Estimates, from a fitted model

# ML-estimated shear wave velocity [km/s]; ML-estimated modulus of rigidity [GPa]
MnCo1.3Cu0.7Sb: 2.33 47.0
Ti0.9908Se0.0092O2: 4.87 100
BaSc6Te2: 2.58 31.6
Cs5WCl9: 1.31 6.3
Si3GeC2: 5.9 128
Rb2Te3S6: 1.56 8.8
RuGe2: 3.26 92
CsRb3Cr2I10: 1.15 5.9
AgTe3F19: 1.35 7.4
Mg2Si0.7Ti0.3O4: 4.98 82
Ta3SnSe6: 2.14 37.5